The following values are all machine-learning estimates of the named functional's results, rather than calculations or measurements. Some random noise has been added.

The relaxed separation work (lower of the values for leaving the impurity on the film or on the substrate) obtained with ML-predicted r2SCAN for the interface between Ni(111) and Si3N4(0001) (α-silicon nitride structure) containing N at 0.33 monolayer coverage (remark: not checked against measurements) is 1.46 J/m².
The ML-predicted r2SCAN+rVV10 value of the relaxed work of separation (impurity left on the energetically preferred surface) for Pb(111) on CaMoO4(112) (scheelite structure) with 1.36 ML of Cl between them (remark: this method failed a lab check: a work of adhesion's change between two substrates) is 0.3 J/m2.
Based on ML-predicted r2SCAN, the relaxed separation work (lower of the values for leaving the impurity on the film or on the substrate) for the Cu(111)/MoO3(100) (molybdite structure) interface after the addition of Cl at a dose of 8.1e14 cm^-2 (remark: not checked against measurements) is estimated at 0.1 J/m².
Turning to the Zn(0001)/NbB(111) (CrB structure) junction incorporating Cl at 0.14 monolayer coverage (remark: this method has passed no lab check, and failed one on pairs that react), the ML-predicted r2SCAN+rVV10 relaxed work of adhesion amounts to 1.7 J/m2.
